Rough figures, taken from calculations and perturbed at random

| compound | symmetry | system | theory | remark | result |
|---|---|---|---|---|---|
| HfO2 | Pca21 | 1NN complex of the C_O substitutional defect with Ta occupying one Hf site | approximate HSE06 | - | binding energy (positive if they attract) (C_O(-2) + Ta_Hf(+1) → C_O–Ta_Hf(-1)) 1.03 eV |
| alpha-quartz SiO2 | P3221 | vacancy on the Si sublattice directly beside F occupying one O site | approximate HSE06 | - | complex binding energy, F_O(+1) + v_Si(0) → F_O–v_Si(+1) 2.85 eV |
| wurtzite GaN | - | F_i interstitial beside As replacing a N atom | approximate HSE06 | As_N–F_i can rearrange into a lower defect; F_i can rearrange into a lower defect | E_B (neutral) 0.83 eV |
| HfZrO4 | Pc | nearest-neighbor pair of a missing O atom and N at an O site, an ordered alloy | approximate HSE06 | a level of N_O–v_O may be missing | binding energy, neutral complex from neutral partners 2.6 eV |
| A-type La2O3 | - | first-neighbour pair formed by substitutional Hf on the La site and interstitial O | approximate HSE06 | - | fixed-charge binding energy (q = +2) 0.28 eV |
| zircon, ZrSiO4 | - | Y_Zr-V_O complex | approximate HSE06 | - | binding energy in the neutral charge state 3.32 eV |
| diamond (C) | - | Mg on the C sublattice with the Mg_C substitutional defect as its nearest neighbour | approximate HSE06 | - | binding energy evaluated at the conduction band's bottom -0.54 eV |
| cubic Y2O3 | Ia-3 | first-neighbour pair formed by the Hf_Y substitutional defect and Hf substituting for Y | approximate HSE06 | - | binding energy (positive if they attract) (Hf_Y(0) + Hf_Y(0) → Hf_Y–Hf_Y(0)) 0.45 eV |